Machine-learning estimates, not calculations

[estimated HSE] theta-Al2O3 (No. 12), (Te_O + Te_O) complex (remark: shallow levels aren't counted): E(4+/3+) - E_VBM = 0.75 eV